Machine-learning estimates, not calculations

film of Al(111) (Fm-3m) on ZnO2H2(001) (P2_12_12_1)
functional: ML-estimated r2SCAN+rVV10
remark: this method failed a lab check: work of separation
work of interfacial separation: 1.27 J m-2

film of Ag2GeS3(100) (Cmc2_1) on Y2GeO5(10-1) (C2/c)
functional: ML-estimated r2SCAN+rVV10
work of interfacial separation: 0.69 J m-2

film of Dy(0001) (P6_3/mmc) on Nb5N6(0001) (P6_3/mcm)
functional: ML-estimated r2SCAN+rVV10
work of interfacial separation: 3.22 J m-2

TiAl(101) on TaN(10−11) (ε-TaN structure)
functional: ML-estimated r2SCAN+rVV10
remark: this method has passed no lab check, and failed one on pairs that react
work of separation (WoS): 3.47 J m-2

interface between Ag(111) and NaTaO3(010)
functional: ML-estimated r2SCAN+rVV10
remark: this method failed a lab check: a work of adhesion's change between two substrates
work of separation (WoS): 0.52 J m-2

film of Ir(111) (Fm-3m) on RbBr(100) (Fm-3m)
functional: ML-estimated r2SCAN+rVV10
remark: this method failed a lab check: work of separation
work of interfacial separation: 0.53 J m-2

film of ZrO2(110) (Fm-3m) on RbCl(100) (Fm-3m)
functional: ML-estimated r2SCAN+rVV10
work of interfacial separation: 0.42 J m-2

P6/mmm HfB2(0001) on F-43m SiGe(110)
functional: ML-estimated r2SCAN+rVV10
remark: this method failed a lab check: work of separation
work of interfacial separation: 3.99 J m-2